Machine-learning estimates, not calculations

- GaP (110)/AgInO2 (01-12) stack: ML-r²SCAN+rVV10 work of separation 1 J/m²
- NiAs (10-11)/cubic GeTe (100) stack: ML-r²SCAN+rVV10 (remark: this method failed a lab check: work of separation) work of separation 1.35 J/m²